Surrogate-model predictions

{"formula": "α-quartz SiO2", "sg": "P3221", "case": "interstitial Li next to interstitial Li", "xc": "ML-predicted HSE06", "binding energy ((Li_i-Li_i)^•• formed from Li_i^• + Li_i^•, energy cost of separating the pair) [eV]": -1.17}
{"formula": "wurtzite aluminium nitride", "sg": "P63mc", "case": "complex formed by Mn at the Al position and Mo at the Al position", "xc": "ML-predicted HSE06", "binding energy (E_F at midgap, energy cost of separating the pair) [eV]": 0.82}
{"formula": "monoclinic hafnium(IV) oxide", "sg": "P21/c", "case": "complex formed by H in an interstitial position and Li in an interstitial position", "xc": "estimated HSE06", "binding energy ((H_i-Li_i)′′ formed from H_i′ + Li_i′, energy cost of separating the pair) [eV]": 0.06}
{"formula": "InGaZnO4", "sg": "P2/m", "case": "Fe on Ga's site next to a vacancy of O, an ordered alloy", "xc": "estimated HSE06", "binding energy ((Fe_Ga-V_O)^•• formed from Fe_Ga^× + V_O^••, energy cost of separating the pair) [eV]": 0.01}
{"formula": "alpha-SnO", "sg": "P4/nmm", "case": "Mg on Sn's site next to a vacancy of Sn", "xc": "ML-HSE06", "binding energy ((Mg_Sn-V_Sn)′′ formed from Mg_Sn^× + V_Sn′′, energy cost of separating the pair) [eV]": 0.36}
{"formula": "2H-WS2", "sg": "P63/mmc", "case": "N on S's site next to Na on W's site", "xc": "surrogate HSE06", "binding energy ((N_S-Na_W)′′ formed from N_S′ + Na_W′, energy cost of separating the pair) [eV]": 0.2}
{"formula": "monoclinic zirconium(IV) oxide", "sg": "P21/c", "case": "complex formed by Y at the Zr position and Zn at the Zr position", "xc": "surrogate HSE06", "binding energy (E_F at midgap, energy cost of separating the pair) [eV]": -0.2}
{"formula": "diamond-cubic germanium", "sg": "Fd-3m", "case": "complex formed by O in an interstitial position and vanadium in an interstitial position", "xc": "estimated HSE06", "binding energy (E_F at the VBM, energy cost of separating the pair) [eV]": 0.51}
{"formula": "zinc blende Si0.5Ge0.5", "case": "complex formed by C at the Si position and Sn at the Si position, ordered arrangement of the alloy atoms", "xc": "estimated HSE06", "binding energy ((C_Si-Sn_Si)^× formed from C_Si^× + Sn_Si^×, energy cost of separating the pair) [eV]": 0.15}
{"formula": "rutile tin(IV) oxide", "sg": "P42/mnm", "case": "complex formed by Si at the Sn position and H in an interstitial position", "xc": "ML-estimated HSE06", "binding energy ((Si_Sn-H_i)^• formed from Si_Sn^× + H_i^•, energy cost of separating the pair) [eV]": 0.49}
{"formula": "rutile germanium(IV) oxide", "sg": "P42/mnm", "case": "complex formed by Sb at the Ge position and Y at the Ge position", "xc": "surrogate HSE06", "binding energy (E_F at midgap, energy cost of separating the pair) [eV]": 0.43}
{"formula": "alpha-gallium mononitride", "case": "complex formed by Zr at the Ga position and F in an interstitial position", "xc": "estimated HSE06", "binding energy ((Zr_Ga-F_i)^× formed from Zr_Ga^• + F_i′, energy cost of separating the pair) [eV]": 1.04}
{"formula": "zirconium(IV) silicate", "sg": "I41/amd", "case": "complex formed by F at the O position and Li at the Zr position", "xc": "ML-HSE06", "binding energy ((F_O-Li_Zr)^× formed from F_O^• + Li_Zr′, energy cost of separating the pair) [eV]": 1.17}
{"formula": "bixbyite diindium trioxide", "sg": "Ia-3", "case": "complex formed by F at the O position and a native O interstitial", "xc": "estimated HSE06", "binding energy (E_F at the CBM, energy cost of separating the pair) [eV]": 1.88}
{"formula": "h-BN", "sg": "P63/mmc", "case": "Sc on B's site next to Ta on B's site", "xc": "ML-predicted HSE06", "binding energy ((Sc_B-Ta_B)′ formed from Sc_B^× + Ta_B′, energy cost of separating the pair) [eV]": 1.28}
{"formula": "rock salt magnesium monoxide", "case": "complex formed by Ge at the Mg position and Mn at the Mg position", "xc": "ML-HSE06", "binding energy ((Ge_Mg-Mn_Mg)′ formed from Ge_Mg^× + Mn_Mg′, energy cost of separating the pair) [eV]": 0.74}